Estimated by a model fitted to DFT

| formula | functional | remark | work of separation W_sep [J m-2] |
|---|---|---|---|
| β-W (100) on top of β-Mn-type Mo3Al2C (100) | estimated r2SCAN+rVV10 | - | 5.6 |
| Fm-3m Rh2P(111) on Pnma Ni3B(010) | estimated r2SCAN+rVV10 | - | 3.8 |
| D0a TaNi3 (010) on top of tetragonal BiOCl (001) | estimated r2SCAN+rVV10 | this method failed a lab check: work of separation | 1 |
| TaN (10-10) (P-6m2) on top of AlB2-type YSi2 (10-10) | estimated r2SCAN+rVV10 | - | 1.5 |
| tetragonal CuAl2 (110) on top of cubic MgAg (110) | estimated r2SCAN+rVV10 | - | 2 |
| orthorhombic GeSe (001) on top of tetragonal ZnF2 (101) | estimated r2SCAN+rVV10 | - | 0.3 |
| γ′-Cu3Al (001) on top of cubic MgPd (100) | estimated r2SCAN+rVV10 | - | 3.1 |
| fcc Cu (110) on top of stannite Ag2ZnSnS4 (103) | estimated r2SCAN+rVV10 | this method failed a lab check: work of separation | 1.8 |
| antifluorite Ir2P (110) on top of cubic Mo3Ga (110) | estimated r2SCAN+rVV10 | - | 5.2 |
| orthorhombic BaMgF4 (010) on top of rhombohedral Ba2BiSbO6 (11-20) | estimated r2SCAN+rVV10 | - | 0.8 |
| Co (0001)/Ca-terminated CaTiO3 (010) | estimated r2SCAN+rVV10 | this method failed a lab check: a work of adhesion's change between two substrates | 1.2 |
| I41md NbP(001) on Cmcm Pd3Te2(010) | estimated r2SCAN+rVV10 | - | 3.2 |